# Values estimated by a neural network for possibly hypothetical materials

Calculations on a Ni_Cu center in BaCuSeF (space group No. 129) (defect formation energy minimized over growth conditions) with ML-r2SCAN with HSE06 band edges (remark: further charges may be stable) yield a formation energy with Fermi level in mid gap of 0.58 eV.

With ML-HSE06, we obtain for an O_i center in Na3Li4SbTeO9 (space group No. 71) (remark: further charges may be stable) a transition level above valence band (+1/0) of 1.28 eV.

Calculations on Ni15Ti4O24 (space group Cm) with ML-r2SCANh yield a predicted band gap of 2.11 eV.

Calculations on K6Na18MoW3N16 (space group R-3m) (at 300 K) with ML-r2SCAN yield an isotopically pure lattice thermal conductivity of 1.96 W/(m K).